Values estimated by a neural network for real and hypothetical materials.

ML-HSE06 + spin-orbit coupling run on Hg0.375Cd0.625S0.3125Te0.6875/Hg0.625Cd0.375Te on CdTe(110) (remark: this method failed a lab check) finished: CBM of Hg0.625Cd0.375Te relative to Hg0.375Cd0.625S0.3125Te0.6875 = 0.05 eV
ML-HSE06 + spin-orbit coupling run on In0.1875Al0.8125As0.4375Sb0.5625/GaSb on InAs(001) (remark: this method failed a lab check) finished: CBM of GaSb relative to In0.1875Al0.8125As0.4375Sb0.5625 = -0.26 eV
ML-HSE06 + spin-orbit coupling run on Si1−xGex (x = 0.71875)–Si1−xGex (x = 0.6875) heterointerface on a (110) Si0.5Ge0.5 substrate (remark: this method failed a lab check) finished: CBM of Si0.3125Ge0.6875 relative to Si0.28125Ge0.71875 = 0.00 eV
ML-HSE06 + spin-orbit coupling run on AlAs1−xPx (x = 0.25)–In0.5Al0.1875Ga0.3125P heterointerface on a (110) GaAs substrate (remark: this method failed a lab check) finished: CBM of In0.5Al0.1875Ga0.3125P relative to AlAs0.75P0.25 = 0.24 eV
ML-HSE06 + spin-orbit coupling run on AlxGa1−xAs (x = 0.875)–In0.5625Al0.4375As0.75Sb0.25 heterointerface on a (001) GaAs substrate (remark: this method failed a lab check) finished: CBM of In0.5625Al0.4375As0.75Sb0.25 relative to Al0.875Ga0.125As = -0.20 eV
ML-HSE06 + spin-orbit coupling run on Si/Cd0.125Mg0.875Te on ZnSe(001) (remark: this method failed a lab check) finished: CBM of Cd0.125Mg0.875Te relative to Si = 0.67 eV
ML-HSE06 + spin-orbit coupling run on Al0.0625Ga0.9375As0.1875Sb0.8125/In0.5Ga0.5As on InP(001) (remark: this method failed a lab check) finished: CBM of In0.5Ga0.5As relative to Al0.0625Ga0.9375As0.1875Sb0.8125 = -0.72 eV
ML-HSE06 + spin-orbit coupling run on Ge0.96875Sn0.03125/Si0.25Ge0.75 on Ge(001) (remark: this method failed a lab check) finished: CBM of Si0.25Ge0.75 relative to Ge0.96875Sn0.03125 = -0.04 eV
ML-HSE06 + spin-orbit coupling run on indium arsenide–InxGa1−xAs (x = 0.25) heterointerface on a (001) InP substrate (remark: this method failed a lab check) finished: CBM of In0.25Ga0.75As relative to InAs = 0.23 eV
ML-HSE06 + spin-orbit coupling run on In0.5Ga0.5As0.9375P0.0625–In0.1875Ga0.8125As0.1875Sb0.8125 heterointerface on a (001) GaAs substrate (remark: this method failed a lab check) finished: CBM of In0.1875Ga0.8125As0.1875Sb0.8125 relative to In0.5Ga0.5As0.9375P0.0625 = 0.38 eV
ML-HSE06 + spin-orbit coupling run on In0.5Ga0.5As/In0.1875Al0.8125As0.4375P0.5625 on InP(001) (remark: this method failed a lab check) finished: CBM of In0.1875Al0.8125As0.4375P0.5625 relative to In0.5Ga0.5As = 0.51 eV
ML-HSE06 + spin-orbit coupling run on Ge/In0.25Al0.75As0.8125Sb0.1875 on InP(001) (remark: this method failed a lab check) finished: CBM of In0.25Al0.75As0.8125Sb0.1875 relative to Ge = 0.64 eV
ML-HSE06 + spin-orbit coupling run on AlxGa1−xAs (x = 0.6875)–AlxGa1−xAs (x = 0.25) heterointerface on a (001) AlAs0.4375P0.5625 substrate (remark: this method failed a lab check) finished: CBM of Al0.25Ga0.75As relative to Al0.6875Ga0.3125As = 0.16 eV
ML-HSE06 + spin-orbit coupling run on GaAs1−xSbx (x = 0.8125)–In0.375Al0.625As0.75P0.25 heterointerface on a (001) In0.75Al0.25As substrate (remark: this method failed a lab check) finished: CBM of In0.375Al0.625As0.75P0.25 relative to GaAs0.1875Sb0.8125 = 0.12 eV
ML-HSE06 + spin-orbit coupling run on In0.1875Al0.3125Ga0.5N–gallium nitride heterointerface on a (0001) Al0.625Ga0.375N substrate (remark: this method failed a lab check) finished: CBM of GaN relative to In0.1875Al0.3125Ga0.5N = 0.21 eV
ML-HSE06 + spin-orbit coupling run on silicon–Si0.875Ge0.03125Sn0.09375 heterointerface on a (001) Si substrate (remark: this method failed a lab check) finished: CBM of Si0.875Ge0.03125Sn0.09375 relative to Si = -0.02 eV